Ce0.94La0.06S1.975 — ML-estimated formation enthalpy: -2.16 eV/atom
Per our discussion, Ba1.2Sr0.8In2O5 has an ML-estimated band gap energy of 3.23 electron volts.
Sn2ZnMgAs4 features an ML-estimated Debye temperature of 273 K.
Al2InN3 has an ML-estimated optical dielectric constant that is 4.68.
Short answer: ML-estimated bulk modulus B of BiLaF is 62 GPa.
K2S4SiSr -> ML-estimated band gap: 4.3 eV
% Ge7S8: ML-estimated average atomic volume = 20.2 Å³
Y0.1Al0.9N? ML-estimated total thermal conductivity is 11 W/(m K).
In the case of NiBaSe2 (P4/nmm), the room-temperature ML-estimated Debye temperature θ_D is 216 K.
material=Rb1.3H0.7O2, property=ML-estimated energy gap, value=3.6 electron-volts
Tb4O3N2 — ML-estimated formation energy: -3.01 eV/atom
% BaRb2GeSe4 (space group P3_1): ML-estimated electron affinity = 3.27 eV
Take the ML-estimated atomic volume of Cr7Ag7Cl34 to be 23.2 Å³.
AlLiH8N4 is associated with an ML-estimated band gap of 4.35 eV.
We note that VNbO5 has an ML-estimated hardness H of 4.68 GPa.
Short answer: ML-estimated Knoop hardness of Hg3S1.84Se0.16Cl2 is 0.47 gigapascals.